All results below come from a machine-learned surrogate that estimates what the named method would give; none is a calculation or measurement. Some random noise has been added.

Method: surrogate DFT-HSE06; property: stepwise interstitial binding energy; structure: a vacant site bordered by two P in substitutional positions in diamond-cubic Ge (Fd-3m) with the Cr_i defect attached (remark: all defects neutral); value: 3.9 eV.
The surrogate DFT-HSE06 result for the association energy (positive if bound) for neutral pair from neutral constituents of W on Si's site next to interstitial Fe in diamond cubic Si (Fd-3m) is 2.3 eV.
In this work, the pairing energy (energy cost of separating the pair) for neutral defects for S on Ge's site next to Ti on Ge's site in diamond-cubic Ge (Fd-3m) at the surrogate DFT-HSE06 level is about 1.64 eV.
The table lists the surrogate DFT-HSE06 association energy (positive means attraction) for neutral pair from neutral constituents for a defect pair of tin substituting for germanium and iron substituting for silicon in zinc blende SiGe (alloy with ordered site occupancy) as 0.6 eV.
Surrogate DFT-HSE06 E<sub>bind</sub> (neutral pair from neutral constituents, positive means attraction) for F on Si's site next to interstitial Ag in zinc-blende SiGe (F-43m, an ordered alloy): 2.4 eV.
The entry for Au on Si's site next to interstitial Mn in zinc-blende SiGe (F-43m, an ordered alloy) records the surrogate DFT-HSE06 binding energy (positive if they attract) (between neutral defects) as about 1.9 eV.
For C on Si's site next to interstitial Ta in diamond cubic Si (Fd-3m), the binding energy E_b (> 0 is attractive) for neutral pair from neutral constituents expected from surrogate DFT-HSE06 is about 0.5 eV.
Question: For an interstitial Au atom attached to a dopant-vacancy complex of composition P2V in Si (remark: all defects neutral), what is the interstitial trapping energy in surrogate DFT-HSE06? Answer: 4.8 eV.
Next is an interstitial Al atom bound to the vacancy-dopant cluster S3V in α-Ge (remark: all defects neutral), where surrogate DFT-HSE06 puts the stepwise interstitial binding energy at 3.2 eV.
Turning to a single vanadium interstitial attached to a cluster of four Te substituted next to a vacancy in diamond-cubic Ge, the surrogate DFT-HSE06 trapping energy (energy released when the neutral cluster binds one more neutral interstitial) amounts to 1.3 eV.
